Estimated by a model fitted to DFT

crystal & symmetry & system & theory & result \\
\hline
β-Ga$_2$O$_3$ & - & $\mathrm{Nb_{Ga}}$–$\mathrm{Mg_{Ga}}$ center & ML-HSE06 hybrid DFT & E$_{bind}$ (($\mathrm{Mg_{Ga}}$–$\mathrm{Nb_{Ga}}$)[1−] formed from $\mathrm{Mg_{Ga}}$[1−] + $\mathrm{Nb_{Ga}}$[0], energy released on pairing) 0.06 eV \\
2H-MoS$_2$ & - & $\mathrm{V_{S}}$–$\mathrm{Si_{Mo}}$ center & ML-HSE06 hybrid DFT & E$_{bind}$ (($\mathrm{Si_{Mo}}$–$\mathrm{V_{S}}$)[1−] formed from $\mathrm{Si_{Mo}}$[1−] + $\mathrm{V_{S}}$[0], energy released on pairing) 0.71 eV \\
monoclinic HfO$_2$ & - & $\mathrm{W_{Hf}}$–$\mathrm{Ag_{Hf}}$ center & surrogate HSE06 hybrid DFT & E$_{bind}$ (($\mathrm{Ag_{Hf}}$–$\mathrm{W_{Hf}}$)[1−] formed from $\mathrm{Ag_{Hf}}$[3−] + $\mathrm{W_{Hf}}$[2+], energy released on pairing) 1.75 eV \\
rutile SnO2 & P42/mnm & interstitial H next to interstitial Na & estimated HSE06 hybrid DFT & E$_{bind}$ (neutral pair from neutral constituents, energy released on pairing) -0.23 eV \\
A-type La$_2$O$_3$ & - & $\mathrm{C_{i}}$–$\mathrm{V_{La}}$ center & ML-predicted HSE06 hybrid DFT & E$_{bind}$ (($\mathrm{V_{La}}$–$\mathrm{C_{i}}$)[5−] formed from $\mathrm{V_{La}}$[3−] + $\mathrm{C_{i}}$[2−], energy released on pairing) -0.41 eV \\
zinc-blende GaSb & F$\bar{4}$3m & $\mathrm{Be_{Ga}}$–$\mathrm{Ag_{Ga}}$ center & surrogate HSE06 hybrid DFT & E$_{bind}$ (($\mathrm{Ag_{Ga}}$–$\mathrm{Be_{Ga}}$)[3−] formed from $\mathrm{Ag_{Ga}}$[2−] + $\mathrm{Be_{Ga}}$[1−], energy released on pairing) -0.41 eV \\
wurtzite AlN & - & $\mathrm{La_{Al}}$–$\mathrm{Fe_{Al}}$ center & surrogate HSE06 hybrid DFT & E$_{bind}$ (Fermi level at the conduction band minimum, energy released on pairing) 0.22 eV \\
InGaZnO$_4$ & P2/m & $\mathrm{Hf_{Ga}}$–$\mathrm{Cd_{In}}$ center, an ordered alloy & surrogate HSE06 hybrid DFT & E$_{bind}$ (($\mathrm{Cd_{In}}$–$\mathrm{Hf_{Ga}}$)[1+] formed from $\mathrm{Cd_{In}}$[0] + $\mathrm{Hf_{Ga}}$[1+], energy released on pairing) 0.15 eV \\